Machine-learning estimates, not calculations

* Cmc2$_{1}$ Si$_{2}$N$_{2}$O(100)/Fm$\bar{3}$m K$_{2}$Se(111): ML-r2SCAN+rVV10 ideal work of separation (W$_{sep}$) 0.88 J m⁻²